Estimates for ideal, clean interfaces

| compound | functional | remark | ideal work of separation [J/m^2] |
|---|---|---|---|
| B2 SmRh (110)/cuprite Cu2O (110) interface | ML-r2SCAN+rVV10 | this method failed a lab check: work of separation | 2.82 |
| rock-salt NbN (100)/D8m W5Si3 (100) interface | ML-r2SCAN+rVV10 | - | 2.03 |
| P42/mnm CoGa3(100) on Pnnm In4Te3(010) | ML-r2SCAN+rVV10 | this method failed a lab check: work of separation | 0.65 |
| CuAu-type NbIr (101)/cubic RbBr (100) interface | ML-r2SCAN+rVV10 | this method failed a lab check: work of separation | 0.75 |
| hexagonal LaGa2 (10-12)/bct In (001) interface | ML-r2SCAN+rVV10 | - | 1.77 |
| P4/mbm V3B2(100) on Pm-3m RuAl(100) | ML-r2SCAN+rVV10 | - | 7.77 |
| cubic HfW2 (110)/hexagonal ScB2 (10-11) interface | ML-r2SCAN+rVV10 | - | 4.35 |
| orthorhombic Na2PtO2 (001)/orthorhombic Bi2S3 (100) interface | ML-r2SCAN+rVV10 | - | 0.43 |
| Fe (110)–Nb2O5 (110) interface | ML-r2SCAN+rVV10 | this method failed a lab check: a work of adhesion's change between two substrates | 1.6 |
| bct In (001)/hexagonal Pd2Ge (10-10) interface | ML-r2SCAN+rVV10 | - | 2.14 |
| body-centered cubic Ra (110)/cubic ZrMo2 (100) interface | ML-r2SCAN+rVV10 | - | 1.75 |
| rhombohedral GaBO3 (10-14)/cubic KBr (100) interface | ML-r2SCAN+rVV10 | - | 0.42 |
| MgCu2-type YNi2 (111)/hexagonal Pt2B (0001) interface | ML-r2SCAN+rVV10 | - | 3.98 |
| cubic Fe4N (110)/Cu3Au-type VIr3 (110) interface | ML-r2SCAN+rVV10 | - | 6.35 |
| AgMg (110)–AlN (10−10) interface | ML-r2SCAN+rVV10 | this method failed its lab check | 1.76 |
| I41/amd Mo2N(100) on P4mm PbTiO3(210) | ML-r2SCAN+rVV10 | this method failed a lab check: work of separation | 2.1 |
| face-centered cubic Pt (111)/rhombohedral KYS2 (0001) interface | ML-r2SCAN+rVV10 | this method failed a lab check: work of separation | 0.45 |
| orthorhombic RuB2 (110)/trigonal Ni2In3 (10-10) interface | ML-r2SCAN+rVV10 | - | 2.79 |
| hexagonal Hf (10-11)/rhombohedral Al4C3 (0001) interface | ML-r2SCAN+rVV10 | this method failed a lab check: work of separation | 2.72 |
| D0a Cu3Al (001)/CrSi2-type NbGe2 (0001) interface | ML-r2SCAN+rVV10 | - | 3.23 |
| I4/mmm SrGa4(112) on Cmce Ba2PdF6(100) | ML-r2SCAN+rVV10 | this method failed a lab check: work of separation | 1.1 |
| hexagonal Y5Ge3 (10-10)/tetragonal GeO2 (110) interface | ML-r2SCAN+rVV10 | this method failed a lab check: work of separation | 2.76 |
| monoclinic MgV2O6 (001)/orthorhombic RuGa2 (001) interface | ML-r2SCAN+rVV10 | - | 1.31 |
| cubic ZrIr3 (100)/hexagonal Nb2GaC (0001) interface | ML-r2SCAN+rVV10 | - | 6.64 |